Rough figures, taken from calculations and perturbed at random.

With approximate HSE06, the segregation energy (from the interior of AlN) for B in place of Al or Ga at the interface of AlN on GaN(0001) (2.85×10¹⁴ per cm²) is -0.1 eV.
What does approximate r2SCAN give for the valence band offset (Ge less Si) of the Ge/Si(111) heterojunction? 0.90 eV.
For I4/mmm Sr3Ti2O7(001) on I-42d CuInTe2(001), approximate r²SCAN+rVV10 with HSE06 band edges gives the conduction offset (film less substrate) as 1.38 eV.
Approximate HSE06 migration barrier (along [0 0 1]) for Nb migration by the vacancy mechanism in HfO2 (P21/c, monoclinic, on Hf's site, paired with a vacancy of Hf, charge -3): 3.3 eV.
The approximate r2SCAN number for the segregation energy at the deepest site of the Rh impurity in HCP Co at T = 600 K is -0.32 eV.
In the case of the complex formed by the hydrogen interstitial and nitrogen-site carbon in 2H-AlN, the transition level above valence band (+1/0) from approximate r2SCAN is -0.59 eV.
What does approximate HSE06 give for the metastable transition level above valence band (+3/+2) of Al on Zr's site next to N on O's site in HfZrO4 (Pc, an ordered alloy)? about 2.03 eV.
With approximate r2SCAN, the upper bound on the migration barrier (within the (0 1 0) plane) for lanthanum diffusing interstitially in HfO₂ (Pca2₁, polar orthorhombic, +3 charge state) (remark: In r2SCAN a form with the displaced host atom further from the guest, or the host further rearranged, lies up to 0.3 eV below the lowest compact form; The r2SCAN search in 96 sites also met a path whose top is at only about 2.9 eV) is 3.29 eV.
For a system consisting of the complex formed by the copper interstitial and hafnium-site scandium in monoclinic HfO₂, the approximate HSE06 transition level above valence band (+1/0) is about 2.2 eV.
The approximate r2SCAN functional places the shift of the band offsets (Al0.25Ga0.75N less GaN) for the Fe-on-Al or Fe-on-Ga substitutional defect at the interface of Al₀.₂₅Ga₀.₇₅N on (0001) GaN (2.85×10¹⁴ per cm²) at about 0.02 eV.
The upper bound on the migration barrier (in all three dimensions) that approximate r2SCAN assigns to vanadium diffusing interstitially in Ga₂O₃ (C2/m, β-phase, +3 charge state, unpaired electrons: 2) (remark: In r2SCAN a form with the displaced host atom further from the guest, or the host further rearranged, lies up to 0.2 eV below the lowest compact form) is 1.5 eV.
At the approximate HSE06 level, the binding energy (positive if they attract) (between neutral defects) for Mg on B's site next to interstitial H in h-BN (P63/mmc) is about 5.9 eV.
For Cu migration by the interstitial mechanism in C (Fd-3m, diamond-cubic, charge +1) (remark: The lowest form's or the saddle's largest moves, in the smaller cell and then in HSE06, add up to over 0.8 Å, so HSE06's value is less sure), the migration barrier (in all three dimensions) expected from approximate r2SCAN is 0.4 eV.
The work of separation for the Mg₂SiO₄ (100)/Co (0001) interface (remark: this method failed a lab check: a work of adhesion's change between two substrates), according to approximate r²SCAN+rVV10, is about 1.26 J/m².
The segregation energy from the bulk that approximate r²SCAN (VASP, unrelaxed) assigns to substitutional P on Ge site 2 of plane 3, with 3 Ge and 1 Si nearest neighbors, in sample 3 of an amorphous Ni₀.₅₀(Si,Ge)0.50 contact to Si₀.₅Ge₀.₅ is -0.63 eV.
This section concerns palladium diffusing interstitially in BN (P6₃/mmc, hexagonal, neutral), whose migration barrier (within the (0 0 1) plane) in approximate HSE06 is 0.21 eV.
